Surrogate-model predictions

diamond (C), C_i interstitial paired with a Co_i interstitial by ML-predicted HSE06 → binding energy at E_F = the valence band's top 1.15 eV
SiGe, ordered as zinc blende (the real alloy is random), B_Ge-N_Si pair by ML-HSE06 (remark: shallow levels aren't counted) → position of the 0/-1 level above the VBM 0.67 eV
4H-SiC in P6₃mc, no. 186, cobalt in an interstitial position next to silicon-site vanadium by ML-hybrid DFT (HSE06) (remark: shallow levels aren't counted) → ε(+1/+2) − Ev 0.66 eV
rutile SnO2, nearest-neighbour pair of S at a site normally held by O and substitutional F on the O site by ML-predicted HSE06 → energy released by the reaction F_O(+1) + S_O(+4) → F_O–S_O(+5) -0.85 eV
o-HfO2 in Pca21, extra Na atom between lattice sites immediately neighbouring Na at a site normally held by Hf by surrogate HSE06 → pair binding energy (Na_Hf(0) + Na_i(+1) → Na_Hf–Na_i(+1)) 0.49 eV
BeO, interstitial Y atoms [+1], wurtzite by ML-r2SCAN → migration barrier 1.13 eV
Hf0.5Zr0.5O2 in hafnia's polar orthorhombic form, with Hf and Zr in alternate (001) planes, complex of substitutional Ta on the Zr sublattice and a H atom at an interstitial site by ML-predicted HSE06 (remark: shallow levels aren't counted) → charge transition level (-2/-3) below the conduction band minimum 0.27 eV
θ-Al2O3 in C2/m, Te at an O site beside Al at an O site by ML-HSE06 → binding energy (positive if they attract) (Al_O(+5) + Te_O(+2) → Al_O–Te_O(+7)) -1.24 eV
wurtzite AlN, Mg atom occupying an Al site paired with a N atom occupying an Al site by estimated HSE06 (remark: shallow levels aren't counted) → transition level above valence band (+1/0) 1.75 eV
α-quartz SiO2, Ca on Si's site next to interstitial Si by ML-predicted HSE06 (remark: shallow levels aren't counted) → -1/-2 level below the conduction band minimum 1.19 eV
diamond cubic Si in Fd-3m, nearest-neighbour configuration of a single Br atom replacing Si and the Li_i defect by ML-predicted HSE06 (remark: shallow levels aren't counted) → ε(+1/0) − E_V 0.85 eV
beta-Ga2O3, Li_i defect adjacent to substitutional Sr on the Ga site by ML-predicted HSE06 → binding energy at E_F = the host's own trapped hole's level 0 eV